Estimates for ideal, clean interfaces

Fm-3m LaBi(100) on Aea2 Si2CN4(100) | estimated r2SCAN+rVV10 (remark: this method failed a lab check: work of separation) | work of separation: 1.02 J/m²
Pm-3m Ti3InN(111) on R-3m Ba3As2O8(0001) | estimated r2SCAN+rVV10 (remark: this method failed a lab check: work of separation) | work of separation: 1.04 J/m²